Estimates, from a fitted model

For each compound: ML-estimated θ_D [kelvins]; ML-estimated thermal conductivity κ [W/(m K)]; ML-estimated hardness [GPa]
Lu2ZnSe4 is 219 2.1 2.9
Ca3Ga2Ge3 is 310 3.6 3.7
NdDy3Ge9Ru7 is 328 6.7 6.6
Ti2.5Ni2Sn0.5 is 359 11 7.5
Al3Sc0.9Zr0.1 is 584 65 2.0
Ti3As is 330 5.1 9
RbWO3 is 468 77 9
Ta4SiNi is 342 12 15
GaSi is 387 10 5.5
YGa5Nb is 386 29 4.1
Fe2Na2OP2 is 357 3.7 4.2
Co0.96Ni0.04 is 457 100 1.7
Ti3Co0.06Ga0.94 is 417 6.4 6.7
PbHf2P2 is 230 11 5.0
CeSiAg is 268 2.4 3.9
PdNi2Zr2C is 338 9 7.8
CdAg2SnSe4 is 167 0.8 1.3
Mo4Ce2Rh3C3 is 338 11 7.1
Pd0.25Rh0.75 is 439 120 1.0
Dy2ZnSe4 is 223 1.9 2.8
Pb0.78Bi0.22 is 98.4 10 0.42
LaFe0.2Co0.8AsO0.85 [P4/nmm] is 314 2.6 5.5
SrAgGa is 209 22 2.6
SrSnTe2 is 191 0.8 1.2
N2Fe is 758 47 17
Fe0.98Te0.02 is 437 45 3.0
Cs2OBi is 110 0.69 1.2
Mn3Ag2Ge3S5 is 247 1.0 2.2
Mn2.66Ir0.5Rh4.5B2 is 355 12 6.4
Fe2.64Ge0.94Sn0.06Te2 [P63/mmc] is 215 5.3 3.0
NdS3 is 276 2.3 2.9
YAlGa is 354 22 4.0